Note: every value here is a machine-learned estimate of the named method's result; none was calculated or measured. Some random noise has been added.

The estimated HSE06 value of the binding energy (cost of moving the two defects far apart, all species neutral) for the Hf interstitial adjacent to the Mn interstitial in SrTiO3 (I4/mcm) is 0.8 eV.
Our estimated HSE06 estimate of the pair binding energy (neutral charge states, negative if unbound) for the first-neighbour pair formed by one O atom in place of a host S atom and the F_S substitutional defect in MoS2 (P63/mmc) is 0.6 eV.
Q: What is the estimated HSE06 pair binding energy (energy of the isolated neutral defects minus that of the neutral pair) for one Ag atom in an interstitial position adjacent to interstitial Ta in 4H-SiC? A: 2.5 eV.
Here the binding energy (separated minus paired, all defects neutral) for a pair of adjacent defects in rutile TiO2 comprising one Se atom in place of a host O atom and a vacant O site is given by estimated HSE06 as 0.9 eV.
System: the first-neighbour pair formed by interstitial Zr and Pd substituting for Cu in Cu2O (Pn-3m); functional: estimated HSE06; association energy (energy released on pairing, with all species neutral): about 1.36 eV.
Turning to an extra Pt atom between lattice sites directly beside one Al atom in an interstitial position in zinc-blende InP, the estimated HSE06 neutral-pair binding energy (positive when the pair is more stable than its separate neutral parts) amounts to about 1.1 eV.
If you need the pairing energy (isolated neutral defects minus neutral pair, positive if bound) for Cu2O (Pn-3m) with P occupying one O site sitting right next to substitutional Zr on the Cu site, estimated HSE06 gives 1.9 eV.
As for the product of interstitial Fe falling into the O monovacancy in CeO2 (Fm-3m), the neutral binding energy (referenced to the two isolated neutral defects, positive if pairing is favoured) with estimated HSE06 comes out at 1.3 eV.
For reference, the estimated HSE06 binding energy (energy released when two neutral defects form a neutral pair) for the nearest-neighbour configuration of the Mo_Sn substitutional defect and an extra H atom between lattice sites in litharge-type SnO is 2.2 eV.
Density functional theory with estimated HSE06 puts the neutral-pair binding energy for one Nb atom in an interstitial position with an empty O lattice site as its nearest neighbour in θ-Al2O3 at 3.6 eV.
If you need the pair binding strength (energy by which the neutral pair lies below its separate neutral constituents) for a pair of adjacent defects in monolayer MoSe2 comprising Ag substituting for Mo and the La-on-Mo substitution, estimated HSE06 gives about 0.81 eV.
